# A fitted model's guesses for materials that may not exist (not first-principles results)

Calculations on the Cu$_4$Fe$_2$Ga$_3$ (105) surface in I4/mmm with ML-r2SCAN yield a surface energy of 1.38 J/m². Calculations on monolayer PtS2 on Fe(110) with ML-r2SCAN+rVV10 with HSE06 band edges (remark: this method failed a lab check) yield an electron barrier of 1.30 eV. With ML-r2SCAN, we obtain for the FePdP$_2$O$_7$ (100) surface in C2/c an ionization potential of 5.60 eV. Calculations on a-SiC$_{0.149}$ (ρ = 2.090 g/cm³) with ML-r2SCAN (remark: a learned potential made the glass) yield a static dielectric constant of 16.4.